ML estimates for real and hypothetical materials (not simulated directly)

## ZrTi2N2 [C2/c], (22-1)-oriented surface
ML-r2SCAN+rVV10 results
γ_surf: 2.06 J/m2

## La2AgPO2 [P6_3/mmc], (10-12)-oriented surface
ML-r²SCAN results
γ_surf: 0.83 J/m2